Properties predicted by machine learning (not calculations).

Task: estimate the ML-r2SCAN+rVV10 result for non-crystalline Zr-Ca-B-O (cation ratio Zr:Ca:B = 53:37:10) (remark: a learned potential made the glass).
Answer: mass density (ρ) 4.30 g/cm^3